# Approximate values from a learned model for possibly hypothetical materials

ML-r2SCAN+rVV10 run on orthorhombic CdSiS3 in C222_1, orthorhombic, (110) surface finished: VBM depth below vacuum = 6.54 eV
ML-DFT-r2SCAN run on PdCu2O4 in I41/a, (001) surface finished: VBM depth below vacuum = 5.89 eV
ML-DFT-r2SCAN run on orthorhombic BiAlSO6 in Pna2_1, orthorhombic, (110) surface finished: VBM depth below vacuum = 6.99 eV
ML-r2SCAN+rVV10 run on SnGe2Te2Se in Cmc21, (061) surface finished: VBM depth below vacuum = 4.74 eV
ML-DFT-r2SCAN run on trigonal HfSi2N4 in P-3m1, trigonal, (0001) surface finished: VBM depth below vacuum = 6.58 eV
ML-r2SCAN+rVV10 run on Hg4MgSe5 in I-4, (310) surface finished: VBM depth below vacuum = 5.68 eV
ML-r2SCAN+rVV10 run on orthorhombic Sr3SnO in Pnma, orthorhombic, (100) surface finished: VBM depth below vacuum = 1.86 eV
ML-r2SCAN+rVV10 run on orthorhombic PrLuSe3 in Cmcm, orthorhombic, (111) surface (remark: 4f levels left out) finished: VBM depth below vacuum = 5.66 eV
ML-DFT-r2SCAN run on orthorhombic GaAl11O17 in I2_12_12_1, orthorhombic, (011) surface finished: VBM depth below vacuum = 5.74 eV
ML-DFT-r2SCAN run on orthorhombic MgBeSe2 in Pna2_1, orthorhombic, (110) surface finished: VBM depth below vacuum = 6.41 eV
ML-DFT-r2SCAN run on monoclinic SiFeCl3F3 in C2/m, monoclinic, (001) surface finished: VBM depth below vacuum = 5.79 eV
ML-DFT-r2SCAN run on rhombohedral La2SeGeO6 in R-3, rhombohedral, (11-20) surface finished: VBM depth below vacuum = 5.43 eV
ML-r2SCAN+U run on orthorhombic TmBiO3 in Pnma, orthorhombic, (101) surface (remark: 4f levels left out) finished: VBM depth below vacuum = 4.97 eV
ML-DFT-r2SCAN run on monoclinic CuTa2O6 (copper(II) tantalate) in P2_1/c, monoclinic, (201) surface finished: VBM depth below vacuum = 6.85 eV
ML-DFT-r2SCAN run on monoclinic AgCuHgGeS4 in P2_1/c, monoclinic, (120) surface finished: VBM depth below vacuum = 5.36 eV
ML-DFT-r2SCAN run on triclinic NiAl2Ti3O10 in P-1, triclinic, (-112) surface finished: VBM depth below vacuum = 6.76 eV
ML-DFT-r2SCAN run on monoclinic Ag2Ge2Sb2Te5S in P2_1/c, monoclinic, (100) surface finished: VBM depth below vacuum = 4.86 eV
ML-r2SCAN+U+rVV10 run on Zn(NO3)2 in Pbca, (010) surface finished: VBM depth below vacuum = 8.30 eV
ML-r2SCAN+rVV10 run on C13H7N3Se in P21, (001) surface finished: VBM depth below vacuum = 5.23 eV
ML-DFT (LDA) run on orthorhombic MgZrN2 in Pna2_1, orthorhombic, (010) surface finished: VBM depth below vacuum = 4.22 eV
ML-r2SCAN+U run on triclinic Sr2TlV3O11 in P-1, triclinic, (100) surface finished: VBM depth below vacuum = 7.17 eV
ML-r2SCAN+rVV10 run on trigonal La2O3 (lanthana) in P-3m1, trigonal, (10-12) surface finished: VBM depth below vacuum = 4.80 eV
ML-r2SCAN+rVV10 run on C8H24F6N2Tc in R-3, (11-20) surface finished: VBM depth below vacuum = 5.19 eV
ML-r2SCAN+rVV10 run on KCuThSe2S in Cmcm, (001) surface finished: VBM depth below vacuum = 4.68 eV